We used a machine-learned model to estimate what the named method would give for every value below; these are not calculations or measurements. Some random noise has been added.

For the binding energy Eb (neutral defects, energy released on pairing) of a pair made of bismuth incorporated on the oxygen sublattice and carbon incorporated on the strontium sublattice in tetragonal STO (I4/mcm), ML-DFT-HSE06 yields about 6.0 eV.
The ML-DFT-HSE06 prediction for the binding energy of the complex (positive if bound) for neutral defects of the nickel–vacancy complex (Ni_Ge–Va_Ge) in quartz-type GeO2 is 2.5 eV.
Our ML-DFT-HSE06 estimate of the binding energy E$_b$ for neutral defects (positive if bound) for Cr on Si's site next to interstitial B in 3C-SiC (F-43m) is 2.4 eV.
We consider a C-on-N substitution adjacent to a Mg-on-B substitution (CN–MgB) in hexagonal BN, for which the ML-DFT-HSE06 binding energy (positive if they attract) (between neutral defects) is 0.3 eV.
The predicted complex binding energy for neutral pair from neutral constituents (positive means attraction) for a Bi substitutional on Se neighboring a Ba substitutional on W (Bi<sub>Se</sub>–Ba<sub>W</sub>) in 2H-tungsten diselenide, using ML-DFT-HSE06, is about 0.5 eV.
The ML-DFT-HSE06 data give the binding energy (positive if they attract) (between neutral defects) for the Sb–Al complex (Sb_{Se}–Al_{W}) in 2H-tungsten(IV) selenide (P63/mmc, #194) as 0.2 eV.
The ML-DFT-HSE06 prediction for the binding energy Eb (positive = bound) for neutral pair from neutral constituents of interstitial Cl next to interstitial Hf in CaF2 (Fm-3m) is 8.3 eV.
The E_b (neutral defects, > 0 is attractive) that ML-DFT-HSE06 assigns to a defect pair of a silicon vacancy defect and the ruthenium interstitial in sinoite (Si2N2O) is 9.77 eV.
Using ML-DFT-HSE06, we find that the complex binding energy for neutral defects (energy released on pairing) for the (P_Cd–Niᵢ) defect complex in cubic cadmium telluride is 1.7 eV.
Within the ML-DFT-HSE06 approximation, the binding energy E_b for neutral defects (positive means attraction) for the complex formed by fluorine on the arsenic site and strontium on the aluminum site in aluminum arsenide takes the value about 3.31 eV.
